{"compound": "SrSnB2S6", "space_group": "Pm", "method": "ML-DFT-r2SCAN", "clamped-ion permittivity ε_∞ computed with the r2SCAN functional": 5.70}
{"compound": "Co2(CO3)Cl2", "space_group": "P42", "method": "ML-DFT-HSE06", "high-frequency dielectric constant ε_∞": 3.21}
{"compound": "Mg6AsPN2", "space_group": "No. 88", "method": "ML-DFT-r2SCAN", "clamped-ion permittivity ε_∞ computed with the r2SCAN functional": 7.37}
{"compound": "CdRb2Br4", "space_group": "No. 64", "method": "ML-DFT-r2SCAN", "clamped-ion permittivity ε_∞ computed with the r2SCAN functional": 2.98}
{"compound": "Sc3La4AsS12", "space_group": "No. 10", "method": "ML-DFT-r2SCAN", "clamped-ion permittivity ε_∞ computed with the r2SCAN functional": 7.88}
{"compound": "thallium niobate", "space_group": "No. 160", "method": "ML-DFT-r2SCAN", "high-frequency dielectric constant ε_∞": 6.51}
{"compound": "Al4GaIn3As8", "space_group": "No. 81", "method": "ML-HSE06, on the structure from r2SCAN+rVV10", "ε_∞ (HSE06)": 9.5}
{"compound": "W7AgMg12O31", "space_group": "No. 99", "method": "ML-r2SCAN+U and HSE06", "high-frequency dielectric constant ε_∞": 4.17}
{"compound": "Ac3CeCs3S8", "space_group": "No. 166", "method": "ML-DFT-HSE06", "high-frequency dielectric constant ε_∞": 4.12}
{"compound": "AlTeBr", "space_group": "No. 4", "method": "ML-DFT-r2SCAN", "clamped-ion permittivity ε_∞ computed with the r2SCAN functional": 4.51}
{"compound": "Zn2SeS", "space_group": "No. 115", "method": "ML-r2SCANh", "high-frequency dielectric constant ε_∞": 5.63}
{"compound": "Ca2RaO3", "space_group": "No. 164", "method": "ML-DFT-HSE06", "high-frequency dielectric constant ε_∞": 3.64}
{"compound": "In2Cs2SiS6", "space_group": "No. 9", "method": "ML-DFT-r2SCAN", "clamped-ion permittivity ε_∞ computed with the r2SCAN functional": 4.05}
{"compound": "Zr2CN4", "space_group": "No. 62", "method": "ML-DFT-HSE06", "high-frequency dielectric constant ε_∞": 5.96}
{"compound": "SrMgSn2S5", "space_group": "P-1", "method": "ML-DFT-r2SCAN", "clamped-ion permittivity ε_∞ computed with the r2SCAN functional": 6.44}
{"compound": "CdYTlTe3", "space_group": "No. 63", "method": "ML-DFT-r2SCAN", "high-frequency dielectric constant ε_∞": 8.8}
{"compound": "CaGe(ScO3)2", "space_group": "R-3", "method": "ML-DFT-HSE06", "high-frequency dielectric constant ε_∞": 3.47}
{"compound": "NbCa2TlO6", "space_group": "No. 14", "method": "ML-r2SCAN and HSE06", "high-frequency dielectric constant ε_∞": 4.55}
{"compound": "AgMn2K4CsCl10", "space_group": "No. 36", "method": "ML-r2SCAN+U+rVV10 and HSE06", "high-frequency dielectric constant ε_∞": 2.70}
{"compound": "zinc indium selenide", "space_group": "No. 82", "method": "ML-DFT-r2SCAN", "clamped-ion permittivity ε_∞ computed with the r2SCAN functional": 6.82}
{"compound": "P2Te2Se", "space_group": "R-3m", "method": "ML-HSE06+D3", "high-frequency dielectric constant ε_∞": 31.0}
{"compound": "AgBiZrS4", "space_group": "Cc", "method": "ML-DFT-r2SCAN", "clamped-ion permittivity ε_∞ computed with the r2SCAN functional": 9.7}
{"compound": "YBaS3", "space_group": "No. 14", "method": "ML-r2SCAN and r2SCAN+rVV10", "high-frequency dielectric constant ε_∞": 5.66}
{"compound": "AlGa7Se20", "space_group": "No. 8", "method": "ML-DFT-r2SCAN", "clamped-ion permittivity ε_∞ computed with the r2SCAN functional": 8.2}